# Surrogate-model predictions for known or invented materials (not first-principles results)

(111) CaLaNiAu surface (#38) by an ML model of the study of adsorption in HSE06 (starting from r2SCAN's structures) => DFT-HSE06 adsorption energy of atomic hydrogen -0.8 eV